## CsNaLaTaO5 in P4/nmm, at 300 K
ML-r2SCAN meta-GGA results
anharmonic phonon linewidth as a percentage of phonon frequency (weighted by heat capacity): 3.22

## Mn2IrB5 in P-3m1
ML-r2SCAN meta-GGA results
E_coh: 5.80 eV/atom

## AlTlSiAg₂S₆ in C2/c, monoclinic
ML-r2SCAN shifted to the HSE06 gap+SOC results
optical birefringence (λ → ∞): 0.132

## CaAuSe2 in P4/nmm
ML-r2SCAN meta-GGA results
reflectance (λ = 633 nm): 33.7 %

## Ti2TaC2 in R-3m
ML-r2SCAN meta-GGA results
density of states at the Fermi level: 0.529 per eV per atom

## non-crystalline Ti₀.₇₁La₀.₂₁Nb₀.₀₈O₁.₉₃₅
ML-r2SCAN+rVV10 results
remark: a learned potential made the glass
mean cation coordination number: 6.13

## InRu₂B₆ in Immm, orthorhombic
ML-r2SCAN meta-GGA results
luminous transmittance of a 10 nm thick film: 27.9 %

## Ba₈Sr₂Pu₃ZnInPd₃ in P4mm, tetragonal
ML-r2SCAN meta-GGA results
E_coh: 2.92 eV/atom